Estimates, from a fitted model

props['the hafnium barium silver fluoride Hf₃Ba₃AgF₂₀']['ML-estimated ionization energy'] = '7.4 eV'